Machine-learning estimates, not calculations

P213 OsSi (100)/Cmc21 Ag2GeS3 (100) interface by ML-predicted r²SCAN+rVV10 -> W_sep 1.9 J/m2